Predictions of a model fitted to DFT for known or invented materials.

Rb3KAg2As2 (Pm), (011) surface, from the bulk band edges / ML-r²SCAN+rVV10 / ionization energy 2.33 eV
Ga3V2Ta3Ba8O24(20-3) slab (P-1, triclinic), from the bulk band edges / ML-r²SCAN+U / ionization energy 4.25 eV
RhScO3(112) slab (Ibca, orthorhombic), from the bulk band edges / ML-r2SCAN / ionization energy 5.18 eV
CaSb2O6 (calcium metaantimonate) (P-31m, trigonal), (10-11) face, from the bulk band edges / ML-r2SCAN / ionization energy 8.12 eV
CdO (cadmium(II) oxide) (P4_2/mmc, tetragonal), (101) face, from the bulk band edges / ML-HSE06 / ionization energy 6.11 eV
GeSeS(011) slab (I2_12_12_1, orthorhombic), from the bulk band edges / ML-HSE06 / ionization energy 6.56 eV
NpPbTl2S4(10-2) slab (P2/m, monoclinic), from the bulk band edges / ML-r²SCAN+rVV10 / ionization energy 4.59 eV
ScF3 (scandium trifluoride) (Pm-3m, cubic), (111) face, from the bulk band edges / ML-HSE06 / ionization energy 12.06 eV
Cd2Si3Te2Se2S2O2(100) slab (P1, triclinic), from the bulk band edges / ML-HSE06 / ionization energy 6.59 eV
Mn2Sr2OSe2F2(112) slab (I4/mmm, tetragonal), from the bulk band edges / ML-r2SCAN / ionization energy 3.84 eV
CaBrCl (calcium bromide chloride) (Pnma, orthorhombic), (001) face, from the bulk band edges / ML-r²SCAN+rVV10 / ionization energy 7.87 eV
Lu2HgSiO6 (C2/c), (10-2) surface, from the bulk band edges / ML-r²SCAN+rVV10 / ionization energy 6.65 eV
ThP2N4 (C2), (010) surface, from the bulk band edges / ML-r²SCAN+rVV10 / ionization energy 5.28 eV
AlZn2AgSe4(001) slab (I-42m, tetragonal), from the bulk band edges / ML-r²SCAN+rVV10 / ionization energy 5.69 eV
C4H11NO2S(110) slab (Pmn2_1, orthorhombic), from the bulk band edges / ML-HSE06 / ionization energy 6.74 eV
ordered Cs1.5Na0.5WO4(0001) slab (P-3m1, trigonal), from the bulk band edges / ML-r2SCAN / ionization energy 5.95 eV
LaVO4 (lanthanum vanadate) (C2/m, monoclinic), (131) face, from the bulk band edges / ML-HSE06 / ionization energy 8.09 eV
MnTi2Ca2B6O16(10-14) slab (R-3, rhombohedral), from the bulk band edges / ML-HSE06 / ionization energy 6.90 eV
ordered Ge0.125Si0.875C(100) slab (C2, monoclinic), from the bulk band edges / ML-r2SCAN / ionization energy 6.17 eV
MgTeO3 (magnesium tellurite) (Pnma, orthorhombic), (100) face, from the bulk band edges / ML-HSE06 / ionization energy 6.76 eV
YLa2Rb3S6(100) slab (C2/m, monoclinic), from the bulk band edges / ML-HSE06 / ionization energy 4.97 eV
ZnB4S7(20-1) slab (C2, monoclinic), from the bulk band edges / ML-HSE06 / ionization energy 6.58 eV
CaZrO3 (R3c), (10-14) surface, from the bulk band edges / ML-HSE06 / ionization energy 7.24 eV
InAsS3(210) slab (Pnma, orthorhombic), from the bulk band edges / ML-r²SCAN+rVV10 / ionization energy 6.06 eV